Estimates for ideal, clean interfaces

Pm-3m TiTc(100) on C2/m HgCdO2(11-1) | estimated r2SCAN+rVV10 (remark: this method failed a lab check: work of separation) | work of separation: 4.63 J/m²
RbAlF$_{4}$(100)/SiC(111)B (F$\bar{4}$3m) interface | estimated r2SCAN+rVV10 | work of separation: 1.07 J/m²